Estimates from a network trained on simulations for real and hypothetical materials

| crystal | method | density [g/cm³] |
|---|---|---|
| amorphous Si30As20S44Se6 | an ML model of a learned potential | 2.28 |
| amorphous As43Ge18Ga11Te28 | an ML model of a learned potential | 5.05 |
| a-Ta0.45Ti0.39Mg0.16O2.065 | an ML model of a learned potential | 5.60 |
| amorphous Si72Sc28 oxynitride with 39% N | an ML model of a learned potential | 2.95 |
| a-Si0.61Mg0.35Al0.04O1.63 | an ML model of a learned potential | 2.47 |
| SiO₂–La₂O₃–Ta₂O₅ glass (61.1 mol% SiO₂, 27.8 mol% La₂O₃, 11.1 mol% Ta₂O₅) | an ML model of a learned potential | 5.00 |
| a-Ga10S30Sb36Se15Si9 | an ML model of a learned potential | 4.32 |
| a-SiTaYOxNy (Si:Ta:Y = 35:34:31, O:N = 60:40) | an ML model of a learned potential | 5.71 |
| SiO₂–La₂O₃–TiO₂ glass (43.4 mol% SiO₂, 20.5 mol% La₂O₃, 36.1 mol% TiO₂) | an ML model of a learned potential | 4.41 |
| amorphous Sb16Ge6Se60S18 | an ML model of a learned potential | 4.26 |
| a-Ta0.42Sr0.3Ge0.28O1.91 | an ML model of a learned potential | 5.59 |
| a-Ga26Ge5S23Se46 | an ML model of a learned potential | 3.98 |
| a-SiMgOxNy (Si:Mg = 71:29, O:N = 79:21) | an ML model of a learned potential | 2.60 |
| a-Ge24Se32Te44 | an ML model of a learned potential | 4.78 |
| a-Si0.7Mg0.23Hf0.07O1.77 | an ML model of a learned potential | 2.72 |
| a-Si0.56La0.36Al0.08O1.78 | an ML model of a learned potential | 3.92 |